Estimated by a model fitted to DFT

Fm-3m Al(110) on Pa-3 PdAs2(111) was studied in ML-estimated r2SCAN+rVV10, where its work of separation per unit area equals 2.18 J m⁻².
Within ML-estimated r2SCAN+rVV10, Immm Nb₃B₄(001) with a Pnma Nb₂C(100) overlayer is found to have a work of separation per unit area of 4.77 J m⁻².
Within ML-estimated r2SCAN+rVV10, Ca(111) on RuB2(110) (ruthenium diboride structure) (remark: this method has passed no lab check, and failed one on pairs that react) is found to have an interface separation energy of 2.62 J m⁻².
Within ML-estimated r2SCAN+rVV10, R3̄m BaTiF₆(101̄0) with a Cmcm ZrGe₂(010) overlayer (remark: this method failed a lab check: work of separation) is found to have a work of separation per unit area of 0.91 J m⁻².
P4/mmm FePt(001) on I41/a CaMoO4(001) was studied in ML-estimated r2SCAN+rVV10 (remark: this method failed a lab check: work of separation), where its work of separation per unit area equals 1.65 J m⁻².
P4₂/nmc ZrO₂(100) with a Pnnm CuSe₂(010) overlayer was studied in ML-estimated r2SCAN+rVV10 (remark: this method failed a lab check: work of separation), where its work of separation per unit area equals 0.64 J m⁻².
Within ML-estimated r2SCAN+rVV10, P4/nmm LaOF(101) with a R3̄m KYS₂(0001) overlayer is found to have a work of separation per unit area of 0.37 J m⁻².
Within ML-estimated r2SCAN+rVV10, P4̄m2 AlInAs₂(100) [zincblende (110)] with an Ama2 Sr₂SnS₄(010) overlayer is found to have a work of separation per unit area of 0.77 J m⁻².
Within ML-estimated r2SCAN+rVV10, P3̄m1 Ba₅Ta₄O₁₅(0001) with a P6/mmm SrAg₅(0001) overlayer (remark: this method failed a lab check: work of separation) is found to have a work of separation per unit area of 1.07 J m⁻².
Within ML-estimated r2SCAN+rVV10, Pm-3m TmTl(111) on I4/mcm SrS2(001) (remark: this method failed a lab check: work of separation) is found to have a work of separation per unit area of 2.57 J m⁻².
Within ML-estimated r2SCAN+rVV10, Pm3̄m TiRu(100) with a Pm3̄m Ti₃AlC(100) overlayer is found to have a work of separation per unit area of 6.19 J m⁻².
Within ML-estimated r2SCAN+rVV10, the rock salt-structured NaF(110)/K(110) interface (remark: this method failed a lab check: a work of adhesion's change between two substrates) is found to have an interface separation energy of 0.44 J m⁻².